# Predictions of a model fitted to DFT for known or invented materials (not simulated directly)

ML-r²SCAN predicts that an amorphous SiO₂/HfO₂ stack with an oxide layer whose cations are 50% silver and 50% cerium at a combined areal density of 10.9×10¹⁴ cm⁻² (remark: a learned potential made the glass; this method failed a lab check; the HfO2 is largely crystalline) has a threshold shift of -0.673 V.
ML-r²SCAN gives the amorphous SiO₂/HfO₂ interface with 3.6×10¹⁴ yttrium atoms per cm² added as an oxide layer (remark: a learned potential made the glass; this method failed a lab check; the HfO2 is largely crystalline) a threshold shift of -0.389 V.
ML-r²SCAN predicts that an amorphous SiO₂/HfO₂ stack with an oxide layer whose cations are 50% polonium and 50% radium (remark: a learned potential made the glass; this method failed a lab check; the HfO2 is largely crystalline) has a threshold shift of -1.317 V.
ML-r²SCAN gives the amorphous SiO₂/HfO₂ interface with 3.6×10¹⁴ tin atoms per cm² added as an oxide layer (remark: a learned potential made the glass; this method failed a lab check; the HfO2 is largely crystalline) a threshold shift of -0.016 V.
ML-r²SCAN gives an amorphous SiO₂/HfO₂ stack with an oxide layer whose cations are 50% gallium and 50% titanium (remark: a learned potential made the glass; this method failed a lab check; the HfO2 is largely crystalline) a threshold shift of 0.046 V.
ML-r²SCAN predicts that an amorphous SiO₂/HfO₂ stack with an oxide layer whose cations are 75% dysprosium and 25% europium (remark: a learned potential made the glass; this method failed a lab check; the HfO2 is largely crystalline) has a threshold shift of -0.406 V.
ML-r²SCAN gives amorphous SiO2/HfO2 with an oxide layer of 75% B and 25% Mg (remark: a learned potential made the glass; this method failed a lab check; the HfO2 is largely crystalline) a threshold shift of -0.269 V.
ML-r²SCAN gives amorphous SiO2/HfO2 with an oxide layer of 75% Mg and 25% Mo (remark: a learned potential made the glass; this method failed a lab check; the HfO2 is largely crystalline) a threshold shift of -0.279 V.
ML-r²SCAN predicts that amorphous SiO2/HfO2 with an oxide layer of 75% Ac and 25% Cs (remark: a learned potential made the glass; this method failed a lab check; the HfO2 is largely crystalline) has a threshold shift of -0.901 V.
ML-r²SCAN gives amorphous SiO2/HfO2 with an oxide layer of 75% P and 25% Na (remark: a learned potential made the glass; this method failed a lab check; the HfO2 is largely crystalline) a threshold shift of -0.829 V.
ML-r²SCAN gives amorphous SiO2/HfO2 with an oxide layer of 75% P and 25% Mg (remark: a learned potential made the glass; this method failed a lab check; the HfO2 is largely crystalline) a threshold shift of -0.414 V.
ML-r²SCAN gives an amorphous SiO₂/HfO₂ stack with an oxide layer whose cations are 75% aluminum and 25% rubidium (remark: a learned potential made the glass; this method failed a lab check; the HfO2 is largely crystalline) a threshold shift of -0.569 V.
ML-r²SCAN predicts that an amorphous SiO₂/HfO₂ stack with an oxide layer whose cations are 75% polonium and 25% thallium (remark: a learned potential made the glass; this method failed a lab check; the HfO2 is largely crystalline) has a threshold shift of -0.918 V.
ML-r²SCAN predicts that amorphous SiO2/HfO2 with an oxide layer of 75% Sr and 25% Nb (remark: a learned potential made the glass; this method failed a lab check; the HfO2 is largely crystalline) has a threshold shift of -0.963 V.
ML-r²SCAN gives an amorphous SiO₂/HfO₂ stack with an oxide layer whose cations are 50% niobium and 50% tungsten (remark: a learned potential made the glass; this method failed a lab check; the HfO2 is largely crystalline) a threshold shift of -0.215 V.
ML-r²SCAN predicts that an amorphous SiO₂/HfO₂ stack with an oxide layer whose cations are 75% cesium and 25% beryllium (remark: a learned potential made the glass; this method failed a lab check; the HfO2 is largely crystalline) has a threshold shift of -1.914 V.